Properties predicted by machine learning for known or invented materials (not simulated directly)

* AgSr2F2 in C2/m, #12: ML-r2SCAN+rVV10 cohesive energy per atom with spin-orbit coupling (SOC) 4.4 eV/atom
* Au9NiZn4Mg2La6 in P4/mmm, #123: ML-r2SCAN cohesive energy per atom with spin-orbit coupling (SOC) 3.8 eV/atom
* C7H5NSSe in P21/c, #14: ML-r2SCAN+rVV10 cohesive energy per atom with spin-orbit coupling (SOC) 5.0 eV/atom
* Ag18Ga3Zr5 in P4/mmm, #123: ML-r2SCAN cohesive energy per atom with spin-orbit coupling (SOC) 3.5 eV/atom
* Pb3NbLa in P63/mmc, #194: ML-r2SCAN cohesive energy per atom with spin-orbit coupling (SOC) 3.5 eV/atom
* Cu3Sc4Zr9Mg2 in P4/nmm, #129: ML-r2SCAN cohesive energy per atom with spin-orbit coupling (SOC) 4.6 eV/atom
* ZnAu5La6 in Immm, #71: ML-r2SCAN cohesive energy per atom with spin-orbit coupling (SOC) 4.3 eV/atom
* Ga2Fe5V in R-3m, #166: ML-r2SCAN cohesive energy per atom with spin-orbit coupling (SOC) 4.2 eV/atom
* In2Nd2As3 in R-3m, #166: ML-r2SCAN+rVV10 cohesive energy per atom with spin-orbit coupling (SOC) 4.2 eV/atom
* Be2CsCl5 in Aea2, #41: ML-r2SCAN+rVV10 cohesive energy per atom with spin-orbit coupling (SOC) 3.8 eV/atom
* Sn2Ag5La2 in Amm2, #38: ML-r2SCAN cohesive energy per atom with spin-orbit coupling (SOC) 3.6 eV/atom
* Al3Ti3N in Cc, #9: ML-r2SCAN cohesive energy per atom with spin-orbit coupling (SOC) 5.1 eV/atom